Formula  Symmetry  Functional  Product of resistivity and electron mean free path along the least favourable axis [×10⁻¹⁶ Ω m²]
Al<sub>2</sub>InY  Pmmm  ML-r²SCAN  19.2